Estimated by a model fitted to DFT

estimated HSE06 gives Cu on Mo's site next to interstitial Na in 2H-MoS2 a binding energy (positive if they attract) (Cu_Mo(-3) + Na_i(+1) → Cu_Mo–Na_i(-2)) of 1.51 eV. estimated HSE06 predicts that a nearest-neighbor pair of a Li atom at an interstitial site and a S atom occupying a N site in wurtzite GaN has a binding energy, neutral complex from neutral partners of -0.42 eV. ML-HSE06 gives Au in place of one Si atom beside an Ag_Si substitution in diamond cubic Si an energy lowering upon pairing, Ag_Si(0) + Au_Si(-1) → Ag_Si–Au_Si(-1) of 1.71 eV. ML-estimated HSE06 gives substitutional O on the As site immediately neighbouring one O atom in place of a host As atom in zinc-blende GaAs (F-43m) a binding energy (positive if they attract) (O_As(-1) + O_As(+1) → O_As–O_As(0)) of 1.15 eV. ML-HSE06 predicts that the Cl interstitial and an interstitial Fe atom side by side in 3C-SiC has a fixed-charge binding energy (q = +2) of 0.27 eV. ML-predicted HSE06 gives a complex of interstitial Li and one Ni atom in an interstitial position at nearest-neighbour separation in beta-Ga2O3 (C2/m) a binding energy of the neutral pair of 0.19 eV. ML-predicted HSE06 gives the Na_i defect immediately neighbouring a single Co interstitial in ceria (CeO2) a binding energy (positive if they attract) (Co_i(-1) + Na_i(+1) → Co_i–Na_i(0)) of 0.44 eV. ML-predicted HSE06 gives Hf on Al's site next to I on N's site in wurtzite AlN a binding energy evaluated at mid-gap of -1.07 eV. ML-HSE06 predicts that the nearest-neighbour pair of C occupying one Cu site and K at a site normally held by Cu in Cu2O (Pn-3m) has a binding energy (positive if they attract) (C_Cu(0) + K_Cu(0) → C_Cu–K_Cu(0)) of 0.8 eV. surrogate HSE06 predicts that Al on Si's site next to K on Si's site in orthorhombic Si2N2O has a charge-conserving binding energy for Al_Si(-1) + K_Si(-1) → Al_Si–K_Si(-2) of 0.04 eV. estimated HSE06 gives a Co atom at an interstitial site beside Al at a Hf site in monoclinic HfO2 a binding energy of the pair in charge state +3 of 1.15 eV. estimated HSE06 predicts that the Ga-on-Al substitution with an extra N atom between lattice sites as its nearest neighbour in θ-Al2O3 has a binding energy (positive if they attract) (Fermi level at the conduction band's bottom) of 0.01 eV. estimated HSE06 gives a single Mo atom replacing B as a nearest neighbour of Cu substituting for B in cubic BN a binding energy (positive if they attract) (Fermi level at the conduction band's bottom) of 0.12 eV. ML-estimated HSE06 gives the 1NN complex of Fe substituting for Hf with the Ta-on-Hf substitution in Hf0.5Zr0.5O2 in hafnia's polar orthorhombic form, with Hf and Zr in alternate (001) planes a binding energy (positive if they attract) (between neutral defects) of 3.81 eV. ML-estimated HSE06 gives Te at a Ge site next to a Ge vacancy in germanium a fixed-charge binding energy for Te_Ge(+2) + v_Ge(-2) → Te_Ge–v_Ge(0) of 2.06 eV. ML-HSE06 predicts that substitutional Be on the Zn site in the first coordination shell of Ca at a site normally held by Zn in zinc-blende ZnS has a binding energy with the Fermi level at the valence band's top of 0.3 eV. ML-estimated HSE06 gives the 1NN complex of the N monovacancy with an empty N lattice site in beta-Si3N4 a binding energy (positive if they attract) (v_N(+1) + v_N(+1) → v_N–v_N(+2)) of -0.17 eV. ML-estimated HSE06 gives substitutional Cd on the Mg site and a vacancy on the O sublattice side by side in rock-salt MgO a E_B (neutral) of 1.17 eV. surrogate HSE06 predicts that a complex of a Mn atom occupying a Sn site and substitutional Y on the Sn sublattice in alpha-SnO has a complex binding energy, Mn_Sn(0) + Y_Sn(+1) → Mn_Sn–Y_Sn(+1) of 0.23 eV. ML-HSE06 gives N at a C site next to an extra, interstitial Cl atom in diamond (C) a binding energy (positive if they attract) (N_C(+1) + Cl_i(+1) → N_C–Cl_i(+2)) of -0.22 eV. estimated HSE06 gives the Ca_La-N_O complex in hexagonal La2O3 a binding energy evaluated at mid-gap of -0.25 eV. estimated HSE06 predicts that the nearest-neighbour pair of a vacancy left by a missing O atom and the Be-on-Si substitution in α-quartz SiO2 (P3221) has an equilibrium binding energy at the valence band's top of 2.17 eV. surrogate HSE06 predicts that Fe on Ti's site next to O on Ti's site in anatase TiO2 has a defect-pair binding energy for Fe_Ti(-1) + O_Ti(0) → Fe_Ti–O_Ti(-1) of 0.26 eV. ML-estimated HSE06 predicts that a nearest-neighbor pair of an I atom occupying an O site and Ga substituting for Zr in monoclinic ZrO2 has an energy gain upon Ga_Zr(-1) + I_O(-1) → Ga_Zr–I_O(-2) of 1.39 eV.